glassy Ge–Si–Te (19 at.% Ge, 23 at.% Si and 58 at.% Te) | ML-r2SCAN+rVV10 (remark: a learned potential made the glass) | density ρ 4.66 g/cm³
glassy Ge–Si–Te (8 at.% Ge, 20 at.% Si and 72 at.% Te) | ML-r2SCAN+rVV10 (remark: a learned potential made the glass) | density ρ 4.79 g/cm³